These calculated values have been blurred a little, so none is exact.

With approximate r²SCAN, the lowest energy found relative to the nearest pair (charge -3, 5.67 Å apart) for C on As's site next to Ga on As's site in zinc-blende GaAs (F-43m) is about -0.1 eV.
For C on N's site next to Ti on Si's site in β-Si3N4 (P63/m), the approximate r²SCAN lowest energy found relative to the nearest pair (charge -1, 3.38 Å apart) is -0.09 eV.
Within approximate r²SCAN, the lowest energy found relative to the nearest pair (charge +1, 5.91 Å apart) for Be on In's site next to P on In's site in zinc-blende InP (F-43m) comes to about 0.10 eV.
Estimated lowest energy found relative to the nearest pair (charge +3, 5.23 Å apart) for a complex of Hf incorporated on the Y sublattice and a vacant O site (Hf_Y–Va_O) in cubic Y2O3 (Ia-3, no. 206) (approximate r²SCAN): about 0.04 eV.
The value we adopt for the approximate r²SCAN lowest energy found relative to the nearest pair (charge 0, 4.77 Å apart) of a complex of F incorporated on the O sublattice and In incorporated on the Hf sublattice (F_O–In_Hf) in baddeleyite-type HfO2 is about 0.3 eV.
Density functional theory with approximate r²SCAN puts the lowest energy found relative to the nearest pair (charge -1, 3.96 Å apart) for a complex of Nb incorporated on the W sublattice and a vacant S site (Nb_W–Va_S) in 2H-WS2 at about -0.01 eV.
With the approximate r²SCAN functional, the lowest energy found relative to the nearest pair (charge 0, 4.03 Å apart) for a complex of F incorporated on the O sublattice and N incorporated on the O sublattice (F_O–N_O) in monoclinic HfO2 (P21/c, no. 14) works out to 0.14 eV.
Modelling a complex of Al incorporated on the Ga sublattice and O incorporated on the N sublattice (Al_Ga–O_N) in wurtzite GaN (P63mc, no. 186) with approximate r²SCAN, one finds that the lowest energy found relative to the nearest pair (charge +1, 4.54 Å apart) is 0.05 eV.
The approximate r²SCAN value of the lowest energy found relative to the nearest pair (charge +2, 5.55 Å apart) for a complex of P incorporated on the Si sublattice and P incorporated on the Si sublattice (P_Si–P_Si) in zincblende Si0.5Ge0.5 (ordered alloy) (remark: P_Si–P_Si(+2) can rearrange into a lower defect; P_Si–P_Si can rearrange into a lower defect) is 0.0 eV.
Q: What is the approximate r²SCAN lowest energy found relative to the nearest pair (charge -2, 4.16 Å apart) for a complex of N incorporated on the O sublattice and Sc incorporated on the Hf sublattice (N_O–Sc_Hf) in orthorhombic HfO2 (Pca21, no. 29)? A: -0.30 eV.
In the case of a complex of C incorporated on the O sublattice and Mg incorporated on the Zr sublattice (C_O–Mg_Zr) in baddeleyite (ZrO2), the lowest energy found relative to the nearest pair (charge -4, 4.05 Å apart) from approximate r²SCAN is about -0.5 eV.
